Estimated by a model fitted to DFT

Q: What does ML-r2SCAN give for interstitial vanadium diffusion in GeO2 (No. 152) (α-quartz, 3+ charge state)?
A: The migration barrier is 0.87 eV.

Q: What does estimated r2SCAN give for diffusing Ru interstitials [+4] in HfO2 (monoclinic)?
A: The diffusion barrier is 3.19 eV.

Task: estimate the ML-estimated r2SCAN result for mobile interstitial Pd in the +1 charge state in cuprite Cu2O.
Answer: migration barrier 0.32 eV

Q: What does ML-predicted r2SCAN give for migration of interstitial F in GaSb (F-43m) (zinc-blende, charge -1)?
A: The migration energy is 0.91 eV.